# Predictions of a model fitted to DFT for known or invented materials (not simulated directly)

ML-r2SCAN+rVV10 run on single-layer WSSe (Se side down)/HfN(100) finished: unrelaxed work of separation = 0.98 J/m²
ML-r2SCAN+rVV10 run on single-layer BiOI/In(101) finished: unrelaxed work of separation = 0.32 J/m²
ML-r2SCAN+rVV10 run on single-layer SnSe2/Cu(110) finished: unrelaxed work of separation = 3.69 J/m²
ML-r2SCAN+rVV10 run on single-layer ZrS2/NbS2 finished: unrelaxed work of separation = 0.26 J/m²
ML-r2SCAN+rVV10 run on single-layer HfS2/Mg(10-10) finished: unrelaxed work of separation = 0.83 J/m²
ML-r2SCAN+rVV10 run on single-layer GeS/NbSe2 finished: unrelaxed work of separation = 0.34 J/m²
ML-r2SCAN+rVV10 run on single-layer GaTe/Ag(110) finished: unrelaxed work of separation = 0.64 J/m²
ML-r2SCAN+rVV10 run on single-layer PdS2/TiC(100) finished: unrelaxed work of separation = 0.60 J/m²
ML-r2SCAN+rVV10 run on monolayer BiOCl on Cd(0001) finished: unrelaxed work of separation = 0.31 J/m²
ML-r2SCAN+rVV10 run on single-layer α-In2Se3 (tetrahedral In down)/Sb(01-12) finished: unrelaxed work of separation = 0.28 J/m²
ML-r2SCAN+rVV10 run on single-layer PbI2/RhTe2 finished: unrelaxed work of separation = 0.21 J/m²
ML-r2SCAN+rVV10 run on single-layer SnS/NbN(100) finished: unrelaxed work of separation = 1.60 J/m²
ML-r2SCAN+rVV10 run on monolayer Sb2Te3 on Sb(0001) finished: unrelaxed work of separation = 0.32 J/m²
ML-r2SCAN+rVV10 run on single-layer ZrS3/Pb(111) finished: unrelaxed work of separation = 0.42 J/m²
ML-r2SCAN+rVV10 run on single-layer GeSe/Hf(0001) finished: unrelaxed work of separation = 4.47 J/m²
ML-r2SCAN+rVV10 run on monolayer ZrSe2 on Ag(110) finished: unrelaxed work of separation = 0.89 J/m²
ML-r2SCAN+rVV10 run on single-layer BiOCl/Re(0001) finished: unrelaxed work of separation = 0.53 J/m²
ML-r2SCAN+rVV10 run on monolayer MoSSe (Se side down) on In(001) finished: unrelaxed work of separation = 0.41 J/m²
ML-r2SCAN+rVV10 run on single-layer α-In2Se3 (tetrahedral In down)/CoSi2(110) finished: unrelaxed work of separation = 0.82 J/m²
ML-r2SCAN+rVV10 run on single-layer WSSe (Se side down)/Tl(10-10) finished: unrelaxed work of separation = 0.37 J/m²
ML-r2SCAN+rVV10 run on single-layer Bi2Te3/Pd(111) finished: unrelaxed work of separation = 1.86 J/m²
ML-r2SCAN+rVV10 run on single-layer MoS2/TaN(100) finished: unrelaxed work of separation = 1.63 J/m²
ML-r2SCAN+rVV10 run on single-layer WSi2N4/Cu(111) finished: unrelaxed work of separation = 0.45 J/m²
ML-r2SCAN+rVV10 run on single-layer PbI2/Y(10-10) finished: unrelaxed work of separation = 3.29 J/m²